Estimates, from a fitted model

# ML-estimated band gap [eV]; ML-estimated shear modulus [GPa]; ML-estimated volume per atom [Å³]; ML-estimated heat of formation [eV per atom]; ML-estimated Debye temperature [K]
Ca₄MnGe₀.₀₅Ti₀.₉₅O₈ is 2.35 85 11.81 -3.10 595
HfTlAg3Te4 is 1.29 9.6 30.4 -0.41 121
Pb₀.₉₅Bi₀.₀₅S is 0.42 28.2 26.3 -0.49 189
Ce₄Te₆.₄₄Sb₀.₅₆ is 0.84 25.9 32.2 -1.59 196
Sr₃Si₀.₁Ge₀.₉O is 0.77 33.6 25.8 -1.57 300
tetragonal Al₀.₄In₀.₆CuSe₂ [I-42d] is 1.49 24.6 23.1 -0.62 239
BaTm₂O₄ is 5.14 67 15.23 -3.70 376
Mg₂Sn₂Sb₂S₃ is 0.99 22.7 24.6 -0.75 240
Mn₈Cr₆S₁₅ is 1.34 32.7 17.61 -0.95 317
Mo₀.₈₂Si₀.₁₈Se₂ is 1.22 29.9 20.7 -0.69 246
CuBiSe₀.₆₇S₀.₃₃O is 0.87 35.1 17.02 -0.75 256
Ga₁.₉₉Al₀.₀₁Se₃ is 2.21 22.5 24.6 -0.85 241
Tl₂.₆Ba₂Cu₀.₄O₆ is 1.76 35.1 16.44 -1.63 263
SmAsSe is 0.85 44.8 23.1 -1.61 278
CuKS1Se1 is 1.24 11.8 24.4 -0.70 209
Na3Eu3Ho6AlTe15 is 1.27 18.7 31.8 -1.52 168
Ba₀.₅Fe₀.₅O is 1.71 40.8 16.12 -2.25 337
Zn₀.₇₁Cd₀.₂₉Se is 2.29 23.5 24.2 -0.81 240
GdSSe₂ is 1.25 25.7 23.3 -1.42 211
CdAg₂SnSe₄ is 1.05 13.1 27.4 -0.38 167
AlGa11C6N4 is 1.78 90 12.37 -0.14 519
Cu4SiSe4 is 1.74 25.9 19.48 -0.35 250
CuCS0.95Se0.05NI0.01 is 3.79 15.2 17.20 0.16 257
K₂CdSeS₄ is 2.38 12.2 26.5 -0.83 207
Ag₄TiSe₃.₃S₀.₇ is 1.26 12.9 23.2 -0.49 162
monoclinic Ba₂P₂Te₂O₁₁ [P2₁/m] is 4.59 26.5 15.49 -2.41 297
K3.94Cu0.06GeSe4 is 2.23 7.9 32.3 -1.17 175
SrBe₂P₂ is 1.65 55 17.25 -0.85 501
Ag₄Te₂PtO₆F₄ is 2.14 15.3 14.71 -1.02 191
Ba₂As₁.₁Sb₀.₉S₅ is 1.94 17.0 27.6 -1.24 217
CdBi₈Te₁₃ is 0.25 18.2 33.4 -0.21 156
CsEuZnTe3 is 1.47 10.0 37.3 -1.25 131